{"formula": "In0.25Al0.5625Ga0.1875As0.5Sb0.5/In0.25Al0.75As0.3125Sb0.6875 interface, coherently strained to (110)-oriented InAs", "xc": "ML-HSE06 + SOC", "remark": "this method failed a lab check", "conduction band offset E_c(second layer) − E_c(first layer) [eV]": 0.4}
{"formula": "Ga0.125Al0.875As/AlSb0.125As0.875 interface, coherently strained to (001)-oriented In0.125Al0.875As", "xc": "ML-HSE06 + SOC", "remark": "this method failed a lab check", "conduction band offset E_c(second layer) − E_c(first layer) [eV]": 0.0}
{"formula": "GaAs/In0.8125Ga0.1875As0.8125Sb0.1875 interface, coherently strained to (001)-oriented GaSb", "xc": "ML-HSE06 + SOC", "remark": "this method failed a lab check", "conduction band offset E_c(second layer) − E_c(first layer) [eV]": -0.1}
{"formula": "In0.25Al0.1875Ga0.5625P/AlAs0.875P0.125 on GaAs(001)", "xc": "ML-HSE06 + SOC", "remark": "this method failed a lab check", "conduction band offset E_c(second layer) − E_c(first layer) [eV]": -0.1}
{"formula": "Al0.625Ga0.375As0.8125P0.1875/MgS0.75Se0.125Te0.125 interface, coherently strained to (001)-oriented GaAs", "xc": "ML-HSE06 + SOC", "remark": "this method failed a lab check", "conduction band offset E_c(second layer) − E_c(first layer) [eV]": 0.1}
{"formula": "In0.4375Al0.3125Ga0.25P/InP on GaAs(001)", "xc": "ML-HSE06 + SOC", "remark": "this method failed a lab check", "conduction band offset E_c(second layer) − E_c(first layer) [eV]": -0.4}
{"formula": "Ge0.78125Si0.21875/Sn0.0625Si0.9375 interface, coherently strained to (110)-oriented GaAs", "xc": "ML-HSE06 + SOC", "remark": "this method failed a lab check", "conduction band offset E_c(second layer) − E_c(first layer) [eV]": -0.4}
{"formula": "Ge0.71875Si0.28125/AlP0.5625As0.4375 interface, coherently strained to (001)-oriented Si", "xc": "ML-HSE06 + SOC", "remark": "this method failed a lab check", "conduction band offset E_c(second layer) − E_c(first layer) [eV]": -0.3}
{"formula": "Ga0.25Al0.75N/Zn0.625Mg0.375O interface, coherently strained to (0001)-oriented Al0.5Ga0.5N", "xc": "ML-HSE06 + SOC", "remark": "this method failed a lab check", "conduction band offset E_c(second layer) − E_c(first layer) [eV]": -0.8}
{"formula": "Ga0.6875Al0.3125N/Mg0.125Cd0.1875Zn0.6875O interface, coherently strained to (0001)-oriented GaN", "xc": "ML-HSE06 + SOC", "remark": "this method failed a lab check", "conduction band offset E_c(second layer) − E_c(first layer) [eV]": -1.0}
{"formula": "Ge0.875Sn0.125/Si0.15625Ge0.84375 on GaAs(110)", "xc": "ML-HSE06 + SOC", "remark": "this method failed a lab check", "conduction band offset E_c(second layer) − E_c(first layer) [eV]": 0.2}
{"formula": "Hg0.3125Mg0.6875Se0.1875Te0.8125/CdTe interface, coherently strained to (110)-oriented CdS", "xc": "ML-HSE06 + SOC", "remark": "this method failed a lab check", "conduction band offset E_c(second layer) − E_c(first layer) [eV]": -0.1}
{"formula": "Al0.3125In0.6875As/In0.375Al0.5625Ga0.0625As0.9375P0.0625 interface, coherently strained to (110)-oriented Cd0.0625Mg0.9375Se", "xc": "ML-HSE06 + SOC", "remark": "this method failed a lab check", "conduction band offset E_c(second layer) − E_c(first layer) [eV]": 0.3}
{"formula": "Ga0.8125In0.1875As/Ga0.125Al0.875As interface, coherently strained to (110)-oriented GaAs0.5P0.5", "xc": "ML-HSE06 + SOC", "remark": "this method failed a lab check", "conduction band offset E_c(second layer) − E_c(first layer) [eV]": 0.0}
{"formula": "In0.25Al0.75As0.75Sb0.25/Ga0.8125Al0.1875Sb interface, coherently strained to (001)-oriented GaAs", "xc": "ML-HSE06 + SOC", "remark": "this method failed a lab check", "conduction band offset E_c(second layer) − E_c(first layer) [eV]": 0.0}
{"formula": "Mg0.75Hg0.25Te/Zn0.8125Cd0.1875Te on Hg0.6875Cd0.3125Se(001)", "xc": "ML-HSE06 + SOC", "remark": "this method failed a lab check", "conduction band offset E_c(second layer) − E_c(first layer) [eV]": 0.2}